Surrogate-model predictions

monoclinic hafnium(IV) oxide, arsenic-tungsten pair (As_Hf–W_Hf) / ML-estimated HSE06 (remark: shallow levels aren't counted) / ε(4-/3-) − Ev 5.51 eV
4H-SiC in P63mc, Au on Si's site next to interstitial Fe / ML-predicted HSE06 (remark: shallow levels aren't counted) / ε(0/1+) − Ev 0.63 eV